# Surrogate-model predictions for real and hypothetical materials (not simulated directly)

ML-r2SCAN+U gives the (10-1) surface plane of NiGeO2 (P2_1, #4) an ionization energy of 5.43 eV. ML-r2SCAN+U+rVV10 gives the (0001) surface plane of Ni2CdCl6 (P-3m1, #164) an ionization energy of 7.66 eV. ML-r2SCAN+rVV10 gives the (001) surface plane of TmAgSe2 (P-42_1m, #113) (remark: 4f levels left out) an ionization energy of 5.51 eV. ML-r2SCAN+rVV10 gives the (2-1-11) surface plane of Zn6Ga2O9 (P-31m, #162) an ionization energy of 5.78 eV.